Estimated by a model fitted to DFT

a film of ThIr5 (11-21) on α-W (111) was studied in ML-r2SCAN+rVV10, where its work of separation W_sep equals 5.18 J/m^2.